Surrogate-model predictions for possibly hypothetical materials (not first-principles results)

With ML-r2SCAN meta-GGA, we obtain for ZrBeGa2CuRh (No. 71) a R at the reflectance dip of 45 %.

With ML-r2SCAN meta-GGA, we obtain for Ca8Al3Pd18Se12 (No. 107) a v_l of 4.2 km s⁻¹.

Calculations on Zn2Ga2Te2S3 (No. 164) with ML-r2SCAN+rVV10 and r2SCAN yield a hole Fröhlich parameter α_h of 1.1.

With ML-r2SCAN+rVV10, we obtain for the MgS3 (010) surface (No. 18) a predicted surface band gap of 1.4 eV.

With ML-r2SCAN meta-GGA, we obtain for ScAlZn5 (No. 123) an Im ε_inter at ħω = 1 eV of 38.

With ML-r2SCAN+rVV10 shifted to the HSE06 gap, we obtain for Na2Pb2O3 (C2/m) a long-wavelength index of refraction of 2.2.

Calculations on BaGa2O4 (No. 33) with ML-r2SCAN+U and PBEsol+U yield a largest electromechanical coupling k_t² of 4.1 %.

Calculations on C on N's site in Ba2SnN2 (I4/mmm) (in the growth that favours it most) with ML-r2SCAN with HSE06 band edges (remark: further charges may be stable) yield a formation energy (charge -1, Fermi level at VBM) of 3.6 eV.